Within ML-r²SCAN+U, lanthanum terbium cerium iodide (La4TbCe3I16) [P6_3/mmc] (remark: 4f levels left out) is found to have an estimated Eg of 0.36 eV.

Within ML-r²SCAN+rVV10 with HSE06 band edges, F_Se in lead selenide (PbSe) [Fm-3m] (remark: further charges may be stable) is found to have an ε(0/1+) − Ev of 0.69 eV.